# Surrogate-model predictions for materials that may not exist (not calculations)

Ba4OF6 (space group P-42m, No. 111) was studied in an ML model of an optimally tuned hybrid, where its estimated band gap equals 6.8 eV.

Within ML-DD-r²SCANH with spin-orbit coupling, AuScTeS (space group P3m1, No. 156) is found to have an estimated band gap of 1.0 eV.